compound, symmetry, case, method, remark, result
CdNb8Ba3O24, "Pbcn, no. 60", -, ML-DFT-r2SCAN, without LO-TO splitting, highest optical phonon frequency at Γ 924 cm^-1
YSr5, "Cm, no. 8", -, ML-DFT-r2SCAN, -, estimated band gap Eg 0.0 eV
Au6NdAs2, "P4/mmm, no. 123", (001) face, ML-DFT-PBEsol, -, workfunction 4.7 eV
"cubic ZnSe (110)/columbite MgNb2O6 (110) interface, lattice match 2", -, -, ML-r2SCAN+rVV10 with HSE06 band edges, -, band offset VBM(ZnSe) − VBM(MgNb2O6) 2.7 eV
Be3Ta gate electrode on HfO2, -, -, ML-DFT-r2SCAN, a learned potential made the glass; this method failed a lab check, WF_eff 3.6 eV
MgLaRbTe3, "P-1, no. 2", -, ML-DFT-r2SCAN, -, electronic contribution to the dielectric constant from r2SCAN 5.2
Cu4SiP8, I41/a, -, ML-r2SCAN+rVV10, -, estimated band gap Eg 1.3 eV
ZnAl2S4, Cm, temperature: 300, ML-DFT-r2SCAN, -, r2SCAN-BTE orientationally averaged lattice thermal conductivity at 300 K in the isotopically pure limit 10 W/m-K
Sn2SiO6, "Pnma, no. 62", -, ML-DFT-r2SCAN, without LO-TO splitting, highest optical phonon frequency at Γ 908 cm^-1
AuBiCa4N, "I4mm, no. 107", -, ML-r2SCAN+rVV10, -, plasma energy ħω_p 2.5 eV
amorphous Hf0.9Lu0.1O1.187N0.509, -, -, ML-r2SCAN with HSE06's shift, a learned potential made the glass; this method failed a lab check, estimated optical band gap (Tauc) 3.6 eV
Ag2O, "Pn-3m, no. 224", scandium dopant on a silver site (ScAg), ML-r2SCAN with HSE06 band edges, further charges may be stable, (+1/0) donor level above the valence band 1.1 eV